Compound & Method & Remark & Young–Dupré contact angle [°] \\
\hline
Sr(111) on NaTaO$_{3}$(010) & ML-r2SCAN+rVV10 & this method failed a lab check & 3 \\
Pd(001) on CaZrO$_{3}$(001) & ML-r2SCAN+rVV10 & this method failed a lab check & 108 \\
Pt(001) on Sn-ended Zr$_{2}$SnC(0001) & ML-r2SCAN+rVV10 & this method failed a lab check & 44 \\
K(110) on MgWO$_{4}$($\bar{1}$11) & ML-r2SCAN+rVV10 & this method failed a lab check & 2 \\